Estimates from a network trained on simulations for known or invented materials (not calculations).

## AlSi₂C₂N (#156), V_Al⁰, Al-rich regime
ML-r²SCAN results
formation energy: 6.76 eV

## Mg₂AuF (#160)
ML-r²SCAN results
shear modulus of elasticity: 29.5 GPa

## bilayer of TaFeSe₃
ML-r2SCAN+rVV10 results
remark: this method failed a lab check
ideal work of separation: 0.314 J/m2

## BaCuAsS₃ (#55), (111) face
ML-r²SCAN results
ionization energy: 4.36 eV